Estimates for ideal, clean interfaces

Ru5Si3(010) (Pbam) grown on WC(10-11) (P-6m2) by ML-r2SCAN+rVV10 => work of separation 4.86 J/m²
I4/mmm La2O2Te(103) on R-3m KYS2(10-14) by ML-r2SCAN+rVV10 => work of separation 1.12 J/m²
Bi(0001) (R-3m) grown on La2O3(01-11) (P-3m1) by ML-r2SCAN+rVV10 (remark: this method failed a lab check: work of separation) => work of separation 0.39 J/m²
Hf3Si2(111) (P4/mbm) grown on La2O2S(01-11) (P-3m1) by ML-r2SCAN+rVV10 (remark: this method failed a lab check: work of separation) => work of separation 1.63 J/m²
Hf5Si3(10-10) (P6_3/mcm) grown on HfO2(010) (Pbca) by ML-r2SCAN+rVV10 (remark: this method failed a lab check: work of separation) => work of separation 2.76 J/m²
PbCl2(001) (Pnma) grown on MgS(100) (Fm-3m) by ML-r2SCAN+rVV10 => work of separation 0.38 J/m²
Pnma PtSi(011) on Fm-3m KH(100) by ML-r2SCAN+rVV10 (remark: this method failed a lab check: work of separation) => work of separation 1 J/m²
PrOI(001) (P4/nmm) grown on InF3(11-20) (R-3c) by ML-r2SCAN+rVV10 => work of separation 0.42 J/m²